Output of a DFT surrogate for real and hypothetical materials.

With ML-r2SCAN+U, we obtain for K2FeMoO4 (P2/m) a volume of 13.2 Å³/atom. Calculations on Sc2FeSi2 (C2/m) with ML-DFT-r2SCAN yield a vibrational free energy (298 K) of 13 meV/atom. Calculations on SrMg3V5Ga3Ir2 (P6/mmm) with ML-DFT-r2SCAN yield a states at the Fermi level of 0.484 per eV per atom. With ML-r2SCAN shifted to the HSE06 gap, we obtain for Fr3TlTe2O8 (P-3m1) an onset of direct absorption at 10 per μm of 4.55 eV.